* MgPd6Sb (space group P4/mmm, tetragonal): ML-DFT (r2SCAN) plasma frequency ω_p 3.79 eV
* Mo2PtRh5 (space group P4/mnc, tetragonal): ML-DFT (r2SCAN) plasma frequency ω_p 4.99 eV
* Li5Sb2 (space group P6/mmm, hexagonal): ML-DFT (r2SCAN) plasma frequency ω_p 2.69 eV
* MnCoGa2 (space group Pnma): ML-DFT (r2SCAN) plasma frequency ω_p 2.71 eV
* AlRu2Ti (space group Pmma, orthorhombic): ML-DFT (r2SCAN) plasma frequency ω_p 4.60 eV
* NiPd2S6 (space group C2/m, monoclinic): ML-r2SCAN+rVV10 plasma frequency ω_p 1.39 eV
* Sn2YZn (space group Immm, orthorhombic): ML-DFT (r2SCAN) plasma frequency ω_p 5.37 eV
* CaNSiSr2 (space group P4/mmm, tetragonal): ML-DFT (r2SCAN) plasma frequency ω_p 2.54 eV
* AlBiRh2 (space group Fm-3m, cubic): ML-DFT (r2SCAN) plasma frequency ω_p 4.81 eV
* FeGeNb2O (space group C2/m, monoclinic): ML-DFT (r2SCAN) plasma frequency ω_p 2.09 eV
* GaNbRh (space group P-6m2, hexagonal): ML-DFT (r2SCAN) plasma frequency ω_p 5.73 eV
* AgCu5Zr4 (space group P4/mmm, tetragonal): ML-DFT (r2SCAN) plasma frequency ω_p 3.52 eV
* LaCo2Cu3 (space group P1): ML-DFT (r2SCAN) plasma frequency ω_p 2.24 eV
* Sr2ZnSn2 (space group C2/m): ML-DFT (r2SCAN) plasma frequency ω_p 1.26 eV
* TiNi2Zn3 (space group Cmcm): ML-DFT (r2SCAN) plasma frequency ω_p 3.51 eV
* BaCo2Zn3 (space group Cmcm, orthorhombic): ML-r2SCAN, from the Fermi surface mean free-carrier plasma frequency ω_pl 1.87 eV